Estimated by a model fitted to DFT

| compound | case | theory | pair binding energy (neutral pair from neutral constituents, positive = bound) [eV] |
|---|---|---|---|
| corundum (Al₂O₃) | Ca_{Al}–Nᵢ complex | surrogate HSE06 hybrid DFT | 2.71 |